Estimates for ideal, clean interfaces

| Formula | Functional | Work of separation [J/m²] |
|---|---|---|
| monoclinic HfTe3 (001) grown on orthorhombic Ta3S2 (010) | ML-r²SCAN+rVV10 | 0.31 |